Surrogate-model predictions for materials that may not exist (not first-principles results)

ML-r2SCAN+U gives EuGdCuO4 (I4mm, No. 107) (T/K = 300) an isotopically pure lattice thermal conductivity of 6 W/(m K). ML-HSE06+D3 gives La3Ga5O12 (Ia-3d) an energy of formation of -2.7 eV per atom. ML-r2SCAN with HSE06 band edges gives a Ta3Au contact on GaAs(110) (remark: this method failed a lab check) an electron barrier of 0.5 eV. ML-r²SCAN predicts that Ba2Nb5Cu3Ge3 (I4cm, No. 108) has a plasma frequency of 2.5 eV.